Estimates, from a fitted model

Columns: ML-estimated thermal conductivity [W/(m K)]; ML-estimated enthalpy of formation ΔH_f [eV atom⁻¹]; ML-estimated θ_D [K]
Hf0.4Zr0.6C0.982 | 32.6 -1.1 630
K2HfCl6 (potassium hexachlorohafnate) | 1.06 -2.3 179
Li13Ga21Ir6 | 18.3 -0.46 295
VGa2 | 5.4 -0.21 409
GeOs | 6.1 -0.11 282
Rb3Tb2I6Cl3 | 0.463 -1.9 124
Cd0.54Hg0.46Te | 1.17 -0.34 145
K2MnW2O8·2H2O | 1.35 -1.9 279
Al2GeO5 | 8.5 -2.9 723
Te0.69Se0.31 | 1.43 -0.03 154
TiCuO3 | 4.08 -2.3 451
Y2Te3 (yttrium(III) telluride) | 1.69 -1.6 207
NiBi2Se4 | 0.97 -0.33 174
Bi3FO4 | 1.22 -1.5 213
K3LiCd3Te4Se | 0.61 -0.9 162
Rb13Fe7SO19 | 1.85 -1.8 264
SrAl2Fe2O7 | 4.08 -2.7 464
O7AsPr3 | 1.61 -3.2 401
CsCaBr2.7F0.3 | 0.66 -2.4 163
SrBiO(AsO4) | 1.65 -2.0 302
Cu0.75Ag0.16As0.04GaTe2 | 2.55 -0.34 217
Ca0.999Dy0.001MoO4 | 3.84 -2.7 406
Mg8SiSn3 | 3.84 -0.26 385
GeC | 536 0.12 741
Ni2S | 10.3 -0.37 367
RbZn3As3O8F6 | 1.87 -2.1 337
Ba2SrAg2Se3S | 0.68 -1.6 214
Ba2MnIn2As6O16 | 1.96 -1.9 304
Cu3NbS3.7Se0.3 | 3.19 -0.70 289
Ta2MnS6 | 5.6 -1.1 234
Fe1.9Mg0.1SiO4 | 2.96 -2.2 521
Hf0.5Zr0.5N0.56 | 23.9 -1.5 384